ML estimates for possibly hypothetical materials (not calculations)

CH3N5OK [Pbcm], (100) surface by ML-r2SCAN+rVV10 → tensile surface stress averaged over directions 0.1 N/m
Pt7Al33La20 [No. 174] by ML-r2SCAN meta-GGA → resistivity times mean free path along worst axis 85 ×10⁻¹⁶ Ω m²
junction between Ga0.5625In0.4375Sb and Al0.375In0.625Sb, (001) orientation, at the in-plane lattice constant of In0.0625Al0.9375Sb by ML-HSE06 + spin-orbit coupling → predicted second layer's gap 0.8 eV
V3AsAu4O16 [No. 42] by ML-r2SCAN+U shifted to the HSE06 gap → predicted onset above band gap 0.27 eV